Properties predicted by machine learning for possibly hypothetical materials (not simulated directly):

Task: estimate the ML-r2SCAN+rVV10 result for Ti4H6LiN3O6 (P-1).
Answer: effective mass of holes 4.0 mₑ

Q: What does ML-r2SCAN+rVV10 give for C14H14Pb (P-1)?
A: The effective mass of holes is 3.3 mₑ.

Q: What does ML-r2SCAN+rVV10 give for CsTlHgBr4 (P21/m)?
A: The effective mass of holes is 1.58 mₑ.

Task: estimate the ML-DFT (r2SCAN) result for YLuCBrN3 (P21/m).
Answer: effective mass of holes 1.61 mₑ

Task: estimate the ML-DFT (r2SCAN) result for Sr2YF8 (P-1).
Answer: effective mass of holes 8.6 mₑ

Q: What does ML-r2SCAN+rVV10 give for K3As6P (P41)?
A: The effective mass of holes is 3.8 mₑ.

Task: estimate the ML-r2SCAN+rVV10 result for RbGeSbTe3 (P21/m).
Answer: effective mass of holes 0.67 mₑ

Q: What does ML-r2SCAN+rVV10 give for Rb4SnHg2GeTe8 (I-42m)?
A: The effective mass of holes is 0.80 mₑ.

Task: estimate the ML-DFT (r2SCAN) result for BiCa2VO6 (Cmcm).
Answer: effective mass of holes 3.4 mₑ

Task: estimate the ML-r2SCAN+U result for Sr7Ca2Mn3V2O20 (R-3m).
Answer: effective mass of holes 3.8 mₑ

Task: estimate the ML-DFT (r2SCAN) result for Y4O2Te2C (Amm2).
Answer: effective mass of holes 0.48 mₑ

Q: What does ML-r2SCAN+rVV10 give for CsBr4 (C2/m)?
A: The effective mass of holes is 1.95 mₑ.